Provenance: each value below was estimated by a machine-learned model emulating the named method, and none was calculated or measured. Some random noise has been added.

Based on ML-predicted HSE06, the binding energy of the added interstitial for Hf at an interstitial site trapped by a vacancy decorated with four As on adjacent substitutional sites in diamond-cubic Ge (Fd-3m) (remark: all defects neutral) is estimated at 2.1 eV.
Question: For the MgSb3V cluster in Ge, what is the total binding energy (fully separated minus clustered, neutral charge states throughout) in ML-predicted HSE06? Answer: about 6.34 eV.
Within the ML-predicted HSE06 approximation, the binding energy (positive if they attract) (between neutral defects) for the (Sc_Si + As_Ge) complex in zinc-blende Si₀.₅Ge₀.₅ (long-range-ordered alloy) takes the value 1.77 eV.
The ML-predicted HSE06 number for the binding energy (positive if they attract) (between neutral defects) of Sn on Si's site next to interstitial B in zinc-blende SiGe (F-43m, an ordered alloy) is 0.53 eV.
The ML-predicted HSE06 functional places the interstitial binding energy (relative to the existing neutral cluster and a distant neutral interstitial, positive if bound) for the complex formed when an extra Nb atom between lattice sites joins the Bi4V complex in diamond cubic Si (Fd-3m) at 0.4 eV.
For a complex of one vacancy and one N and two B on adjoining lattice sites in Si (elemental silicon), ML-predicted HSE06 gives the total binding energy (energy released on assembling the neutral cluster from isolated neutral defects) as 3.9 eV.
The predicted E_bind (positive if bound) for neutral defects for a vacancy of Ge next to interstitial S in zinc-blende SiGe (F-43m, an ordered alloy), using ML-predicted HSE06, is 3.3 eV.
Using ML-predicted HSE06, we find that the incremental binding energy (separate cluster and interstitial minus the combined complex, all neutral) for the Cl_i defect attached to the vacancy-centred B2V cluster in Si is 4.9 eV.
